Surrogate-model predictions

formula & space group & system & theory & result \\
\hline
SiO2 & P3221 & diffusing Fe interstitials carrying total charge 0, α-quartz & ML-r2SCAN & long-range migration barrier 0.25 eV \\
C & - & vacancy-mediated Mn_C (V_C partner) [0], diamond-cubic & ML-r2SCAN & migration barrier 7.99 eV \\